Approximate values: calculated results with some random noise added.

Checked the approximate HSE06 pair binding energy for neutral defects (positive if bound) for the boron-potassium pair (B_Si–K_i) in alpha-quartz silica (P3221) and got about 6.8 eV.
For a system consisting of the strontium-hydrogen pair (Sr_La–H_i) in A-type lanthana, the approximate HSE06 pair binding energy for neutral defects (positive if bound) is 4.60 eV.
With approximate HSE06, the pair binding energy for neutral defects (positive if bound) for the beryllium-beryllium pair (Be_Ga–Be_Ga) in wurtzite gallium nitride (P63mc) is about 0.69 eV.
For reference, the approximate HSE06 pair binding energy for neutral defects (positive if bound) for the magnesium-sulfur pair (Mg_Ga–S_As) in zinc-blende gallium arsenide (F-43m) is 2.32 eV.
